Approximate values from a learned model:

[ML-r2SCAN] Y3Cu4Al7 (C2/m): modulus of elasticity in tension = 153 GPa
[ML-r2SCAN] Ag6In5 (Cm): modulus of elasticity in tension = 48.8 GPa